The following values are all machine-learning estimates of the named functional's results, rather than calculations or measurements. Some random noise has been added.

System: a layer of Pt(111) on a substrate of tetragonal zirconia-type ZrO2(001) with a sheet density of 1.3e15 oxygen atoms per cm² sandwiched between them (remark: not checked against measurements); functional: ML-estimated r2SCAN; work of adhesion (energy per area to part the interface into relaxed surfaces, leaving the impurity where the energy is lower): 0.1 J/m².
Property: work of separation; system: the In(101)/ZnO(11-20) interface after the addition of 12.9 titanium atoms per square nanometre (remark: this method failed a lab check: a work of adhesion's change between two substrates); ML-estimated r2SCAN+rVV10 value: about 0.97 J/m².
Based on ML-estimated r2SCAN+rVV10, the separation energy per unit area (after relaxation, impurity kept on the side that minimizes the energy) for the Au(001)/LiTaO3(10-10) junction incorporating 6.4 atoms/nm² of carbon (remark: this method failed a lab check: a work of adhesion's change between two substrates) is estimated at 0.5 J/m².
The value we adopt for the ML-estimated r2SCAN+rVV10 work of adhesion (energy per area to part the interface into relaxed surfaces, leaving the impurity where the energy is lower) of Na(110) in contact with TiO2-ended SrTiO3(001) across an interface containing 13.2 magnesium atoms per square nanometre (remark: this method failed a lab check: a work of adhesion's change between two substrates) is 0.9 J/m².
The relaxed separation work (lower of the values for leaving the impurity on the film or on the substrate) that ML-estimated r2SCAN assigns to the Ir(111)/PtCoO2(11-20) stack with fluorine at 9.5 atoms per nm² between the layers (remark: not checked against measurements) is 1.7 J/m².
The ML-estimated r2SCAN relaxed work of separation for the interface between Ta(110) and Ni2Si(100) containing 5.2 atoms/nm² of boron (remark: not checked against measurements) is 4.2 J/m².
Next is the Tl(0001)/NbB(111) stack with sulfur at a coverage of 0.62 ML between the layers (remark: not checked against measurements), where ML-estimated r2SCAN puts the relaxed separation work at 0.5 J/m².
